ML-r2SCAN with HSE06 band edges gives an YCu5 contact to Si (100) (remark: this method failed a lab check) a hole barrier of 0.88 eV.